Machine-learning estimates, not calculations

| Crystal | Functional | Work of interfacial separation [J/m²] |
|---|---|---|
| P63/mmc WS2(0001) on Fm-3m CdF2(111) | estimated r2SCAN+rVV10 | 0.27 |